Learned estimates of DFT results for real and hypothetical materials

compound	method	remark	W_sep [J m-2]
CuGaS₂(110) grown on YPtSb(100)	ML-r²SCAN+rVV10	this method failed a lab check	0.99
BaSe(100) grown on AlInN₂(010) [wurtzite (10-10)]	ML-r²SCAN+rVV10	this method failed a lab check	0.84
Al(110) grown on Bi₂O₃(111̄)	ML-r²SCAN+rVV10	this method failed a lab check	1.36
ZrAl₃(001) grown on K₃Bi(101̄0)	ML-r²SCAN+rVV10	this method failed a lab check	0.69